# Estimates from a network trained on simulations for materials that may not exist (not calculations)

Q: What does ML-r2SCAN+rVV10 and HSE06 give for Cr2Ge3O12 (space group C2/c)?
A: The electronic permittivity is 4.8.

Q: What does ML-RPBE give for a Rb3Sc2CrS6(10-1) slab (space group C2/m)?
A: The adsorption energy of H by RPBE is 0.8 eV.

Q: What does ML-r2SCAN meta-GGA give for CeRhPH (space group P4/nmm)?
A: The shear modulus is 63 GPa.

Task: estimate the ML-r2SCAN+rVV10 result for IrO2(110)/Si(110) (remark: this method failed a lab check).
Answer: work of separation 3.7 J/m²